A fitted model's guesses for materials that may not exist.

Crystal; Space group; Functional; Interband ε2 (2 eV)
La6P2SeS3; C2/m; ML-r2SCAN+rVV10; 0.96
Nb4CN; Pnma; ML-DFT (r2SCAN); 23.2
HfOs2Ir2Ga3; I-42m; ML-DFT (r2SCAN); 15.6
Ti2MnIr; Fm-3m; ML-DFT (r2SCAN); 43.4
Ca8PtIn2; C2/m; ML-DFT (r2SCAN); 12.5
Ir4La3Ge; Pm; ML-DFT (r2SCAN); 24.5
Sc6GeO5; C222; ML-DFT (r2SCAN); 7.7
Sc4CCd2; I4/mmm; ML-DFT (r2SCAN); 15.7